ML-r²SCAN+rVV10 gives amorphous Hf87Te13 oxynitride with 50% N (remark: a learned potential made the glass) a Young modulus of 149 GPa.